Estimated by a model fitted to DFT

| Crystal | Space group | Case | Functional | Result |
|---|---|---|---|---|
| alpha-quartz SiO₂ | - | K-Cu pair (Kᵢ–Cu_Si) | ML-predicted HSE06 | E_bind (> 0 is attractive) for (Cu_Si–Kᵢ)⁻¹ from Cu_Si⁻² + Kᵢ⁺¹ 3 eV |
| ZnGaInO₄ | #10 | Si-Mg pair (SiO–MgZn), alloy in an ordered configuration | ML-predicted HSE06 | E_bind (> 0 is attractive) for (Mg_Zn–Si_O)⁺⁴ from Mg_Zn⁰ + Si_O⁺⁴ -0.13 eV |
| monoclinic Ga₂O₃ | - | Si-Se pair (SiGa–SeO) | ML-estimated HSE06 | E_bind (> 0 is attractive) for Fermi energy at mid-gap -0.31 eV |
| alpha-Al2O3 | R-3c | As on O's site next to Ti on Al's site | ML-predicted HSE06 | E_bind (> 0 is attractive) for (As_O–Ti_Al)⁺⁴ from As_O⁺³ + Ti_Al⁺¹ -0.61 eV |
| beta-Si₃N₄ | #176 | O-Cr pair (Oᵢ–Crᵢ) | estimated HSE06 | E_bind (> 0 is attractive) for (Crᵢ–Oᵢ)⁰ from Crᵢ⁺¹ + Oᵢ⁻¹ 2.66 eV |
| tetragonal TiSrO₃ | - | Na-Ge pair (NaTi–GeTi) | ML-estimated HSE06 | E_bind (> 0 is attractive) for neutral pair from neutral constituents 0.15 eV |
| molybdenite (MoS₂) | #194 | N-Ba pair (NS–BaMo) | ML-estimated HSE06 | E_bind (> 0 is attractive) for (Ba_Mo–N_S)⁻³ from Ba_Mo⁻² + N_S⁻¹ -0.36 eV |
| zinc-blende SiGe | #216 | Mn-S pair (Mnᵢ–S_Ge), alloy in an ordered configuration | ML-predicted HSE06 | E_bind (> 0 is attractive) for Fermi energy at the valence band edge -0.29 eV |
| bixbyite In₂O₃ | #206 | Na-Ge pair (Naᵢ–Ge_In) | estimated HSE06 | E_bind (> 0 is attractive) for Fermi level at the host's own trapped hole's level -0.17 eV |
| 2H-WS₂ | #194 | Ti-Sb pair (TiW–SbW) | surrogate HSE06 | E_bind (> 0 is attractive) for (Sb_W–Ti_W)⁻³ from Sb_W⁻¹ + Ti_W⁻² -1.01 eV |
| wurtzite AlN | - | C-Ag pair (CN–AgAl) | ML-estimated HSE06 | E_bind (> 0 is attractive) for (Ag_Al–C_N)⁺² from Ag_Al⁺¹ + C_N⁺¹ 3.52 eV |
| zinc-blende InP | F-43m | N on P's site next to interstitial Cu | ML-HSE06 | E_bind (> 0 is attractive) for (N_P–Cuᵢ)⁺¹ from N_P⁰ + Cuᵢ⁺¹ 0.12 eV |
| baddeleyite (ZrO₂) | - | Be-Ga pair (Beᵢ–Ga_O) | estimated HSE06 | E_bind (> 0 is attractive) for neutral pair from neutral constituents 3.09 eV |
| zinc-blende GaAs | - | Zn-F pair (ZnGa–FAs) | ML-estimated HSE06 | E_bind (> 0 is attractive) for Fermi energy at the valence band edge 1.11 eV |
| cuprite (Cu₂O) | - | Mn-vacancy pair (Mnᵢ–V_O) | ML-predicted HSE06 | E_bind (> 0 is attractive) for (V_O–Mnᵢ)⁰ from V_O⁰ + Mnᵢ⁰ 0.55 eV |
| anatase TiO₂ | #141 | Sn-Al pair (SnTi–AlTi) | ML-predicted HSE06 | E_bind (> 0 is attractive) for neutral pair from neutral constituents 0.08 eV |
| h-BN | P63/mmc | Cl on N's site next to Ga on B's site | surrogate HSE06 | E_bind (> 0 is attractive) for (Cl_N–Ga_B)⁺² from Cl_N⁺² + Ga_B⁰ 0.84 eV |
| rutile GeO₂ | #136 | Sb-La pair (SbGe–LaGe) | ML-HSE06 | E_bind (> 0 is attractive) for Fermi energy at the conduction band edge 0.41 eV |
| C | Fd-3m | interstitial C next to interstitial Mn | surrogate HSE06 | E_bind (> 0 is attractive) for (Cᵢ–Mnᵢ)⁰ from Cᵢ⁰ + Mnᵢ⁰ 5.68 eV |
| 3C-GaP | - | Cr-O pair (Crᵢ–O_P) | ML-predicted HSE06 | E_bind (> 0 is attractive) for neutral pair from neutral constituents 1.22 eV |
| hexagonal GaN | - | defect pair of an interstitial vanadium atom and a Be-for-Ga substitution | surrogate HSE06 | E_bind (> 0 is attractive) for Fermi energy at mid-gap 2.39 eV |
| cubic Y₂O₃ | #206 | K-Zr pair (Kᵢ–Zr_Y) | ML-estimated HSE06 | E_bind (> 0 is attractive) for (Zr_Y–Kᵢ)⁺² from Zr_Y⁺¹ + Kᵢ⁺¹ -0.07 eV |
| 4H-SiC | #186 | P-As pair (PC–AsC) | ML-predicted HSE06 | E_bind (> 0 is attractive) for (As_C–P_C)⁺² from As_C⁺¹ + P_C⁺¹ -0.5 eV |
| 2H-WSe₂ | - | Re-Ge pair (ReW–GeW) | ML-predicted HSE06 | E_bind (> 0 is attractive) for (Ge_W–Re_W)⁰ from Ge_W⁻¹ + Re_W⁺¹ 0.36 eV |